Predictions of a model fitted to DFT for known or invented materials (not calculations).

Task: estimate the ML-HSE06 result for hexagonal Zn3Ta2Tb6Ba3O20 (space group P6_3).
Answer: refractive index 2.00

Q: What does ML-r2SCAN+rVV10 and r2SCAN give for tetragonal cadmium aluminum selenide (space group P-42m)?
A: The largest shear thickness coupling k2 is 1.5 %.

Task: estimate the ML-r2SCAN+rVV10 result for hexagonal Pt7Pd2In24Dy3K7 (space group P6_3/mmc).
Answer: interband ε2 (1.25 eV) 29.2

Task: estimate the ML-r2SCAN+rVV10 result for monoclinic Sn3MnCd4Ag8Se12Te4 (space group Cm).
Answer: magnetisation 0.035 T

Task: estimate the ML-r2SCAN result for rhombohedral Hf2Ga9Ca (space group R-3m).
Answer: interband ε2 (0.5 eV) 94

Task: estimate the ML-r2SCAN+rVV10 result for triclinic Pb4Mn15Sr5Br48 (space group P-1).
Answer: electron density of states mass 4.1 m_e

Q: What does ML-r2SCAN+U give for monoclinic Be2MgSi4O12 (space group C2)?
A: The elastic constant (C12) is 55 GPa.

Task: estimate the ML-r2SCAN shifted to the HSE06 gap result for tetragonal NpCu2CeO2S2 (space group P4mm).
Answer: refractive index at 589 nm (along c) 2.64

Q: What does ML-r2SCAN give for orthorhombic germanium monoxide (space group P2_12_12_1)?
A: The isochoric specific heat at 298 K is 0.472 J/(g K).

Task: estimate the ML-r2SCAN result for monoclinic Cs3InP2O8 (space group C2/m).
Answer: electron polaron binding 143 meV

Q: What does ML-r2SCAN give for orthorhombic Mn2SiSr2 (space group Cmmm)?
A: The elastic constant (C12) is 18 GPa.

Q: What does ML-r2SCAN with HSE06's shift give for amorphous Ga0.65Si0.35O1.675 (remark: a learned potential made the glass; this method failed a lab check)?
A: The refractive index at 633 nm is 1.701.

Task: estimate the ML-HSE06 result for tetragonal Pt7TiSc2Sb3 (space group I-4m2).
Answer: estimated band gap with spin-orbit coupling 0.03 eV

Q: What does ML-r2SCAN give for tetragonal Be2Rh4Zr2B (space group I4/mmm)?
A: The resistivity times mean free path along best axis is 9.9 ×10⁻¹⁶ Ω m².

Task: estimate the ML-r2SCAN result for tetragonal Os4Fe2NbHf6Lu2 (space group I4/mmm).
Answer: resistivity times mean free path along worst axis 39.1 ×10⁻¹⁶ Ω m²

Q: What does ML-r2SCAN+U shifted to the HSE06 gap give for orthorhombic TiGaCsF6 (space group Imma)?
A: The refractive index at 589 nm is 1.56.

Task: estimate the ML-r2SCAN+rVV10 result for Ag2CdSnS4 (space group Pc).
Answer: estimated least direct gap 0.89 eV

Task: estimate the ML-r2SCAN shifted to the HSE06 gap + SOC result for rhombohedral FrIF6 (space group R-3).
Answer: direct absorption at 589 nm 0.0 per μm

Task: estimate the ML-r2SCAN+rVV10 result for a (010) slab of monoclinic BiCsSiS4 (space group P2_1/c).
Answer: estimated gap at face 2.07 eV

Q: What does ML-r2SCAN+rVV10 give for monoclinic TlCs3Br6 (space group P2_1/c)?
A: The density is 4.44 g/cm³.

Task: estimate the ML-r2SCAN result for Ba3Ir7O18 (space group R-3m).
Answer: size of the spin polarisation at Fermi level 6.2 %

Task: estimate the ML-r2SCAN result for monoclinic Sc2MnS4 (space group C2/m) (at 300 K).
Answer: median speed (heat carriers) 3.04 km/s

Q: What does ML-r2SCAN give for hexagonal PbHg2Ti6C3 (space group P6_3/mmc)?
A: The absorption of a small sphere in water (700 to 1350 nm) is 5.46 μm²/μm³.

Q: What does ML-r2SCAN+rVV10 shifted to the HSE06 gap give for rhombohedral La3CeCs3S8 (space group R-3m)?
A: The birefringence at 589 nm is 0.198.